a-Si0.55Y0.31Ta0.14O1.277N0.426
functional: ML-HSE06
remark: a learned potential made the glass
predicted gap with tail states: 4.1 eV

amorphous Si77Al23 oxide
functional: ML-r2SCAN
remark: a learned potential made the glass
predicted gap with tail states: 4.9 eV

a-Si0.94Mg0.06O1.248N0.461
functional: ML-HSE06
remark: a learned potential made the glass
predicted gap with tail states: 4.7 eV

a-Te24Si50Ga26
functional: ML-r2SCAN+D3
remark: a learned potential made the glass
predicted gap without tail states: 1.5 eV

a-As39Ga19Te42
functional: ML-HSE06
remark: a learned potential made the glass
predicted gap without tail states: 1.5 eV

a-Ge17As24Te59
functional: ML-r2SCAN+D3
remark: a learned potential made the glass
predicted gap without tail states: 1.0 eV

amorphous 84.4SiO2–11.6Y2O3–4Al2O3 (mol%)
functional: ML-r2SCAN
remark: a learned potential made the glass
predicted gap with tail states: 4.8 eV

amorphous 73.4SiO2–26.6La2O3 (mol%)
functional: ML-r2SCAN
remark: a learned potential made the glass
predicted gap with tail states: 4.6 eV